crystal  symmetry  case  method  E$_{vac}$ − E$_{VBM}$ [eV]
K2ZnGeTe4  Pc  (11-1) surface  ML-DFT (r2SCAN)  4.67